compound, space group, method, mean linear thermal expansion coefficient at 300 K from r2SCAN [×10⁻⁶ K⁻¹]
Sc6In4BiN11, "I-4m2, tetragonal", "ML-r²SCAN, quasi-harmonic to first order", 8.0